Estimates for ideal, clean interfaces

cubic lanthanum tristannide (100) on hexagonal Nb$_3$S$_4$ (11$\bar{2}$0) | estimated r2SCAN+rVV10 | work of separation W$_{sep}$ 1.2 J/m2